Machine-learned estimates follow: all values approximate what the named method would give, and none is a calculation or measurement. Some random noise has been added.

Modelling an added Hf atom on top of the layer as a nearest neighbour of an adsorbed Li atom in monolayer WS2 with estimated HSE06, one finds that the binding energy (energy released when two neutral defects form a neutral pair) is 1.99 eV.
If you need the neutral-state binding energy for a defect pair in θ-Al2O3 with the N_O substitutional defect next to Sn on the Al sublattice, estimated HSE06 gives 4.5 eV.
For the nearest-neighbour configuration of a single F atom replacing Ge and substitutional Y on the Ge site in SiGe (F-43m), we find the estimated HSE06 pair binding energy (energy of the isolated neutral defects minus that of the neutral pair) to be 3.45 eV.
The estimated r2SCAN prediction for the energy of segregation (dopant at the optimal interface site minus dopant in the semiconductor) of Al at a site normally held by Si at the interface of Pb on Si(111) (remark: an idealized interface) is -0.9 eV.
With exchange and correlation described by estimated r2SCAN, the segregation energy per dopant atom for B on a host lattice site at the junction of La and Si(110) (remark: an idealized interface) is -0.80 eV.
For the separation energy per unit area (after relaxation, impurity kept on the side that minimizes the energy) for Cd(0001) on RhSi(001) (FeSi structure) with 0.13 ML of Cl trapped beneath the film (remark: this method has passed no lab check, and failed one on pairs that react), the estimated r2SCAN+rVV10 value is 1.2 J/m².
